Crystal & Space group & Case & Theory & Remark & (0/1−) charge transition level above the VBM [eV] \\
\hline
cadmium germanium nitride & I$\bar{4}$2d & substitutional Dy impurity at the Ge site & ML-hybrid DFT (HSE06) & further charges may be stable; 4f levels left out & 0.59 \\
RuPS & P2$_{1}$/c & substitutional N impurity at the S site & ML-DD-RSH-CAM & further charges may be stable & 0.46 \\
ScPSe$_{3}$S & P$\bar{1}$ & substitutional As impurity at the Se site & ML-r2SCAN+rVV10 with HSE06 band edges & further charges may be stable & 1.17 \\
aluminum rhodium fluoride (AlRhF$_{6}$) & R$\bar{3}$ & Rh interstitial & ML-DD-RSH-CAM & further charges may be stable & 6.97 \\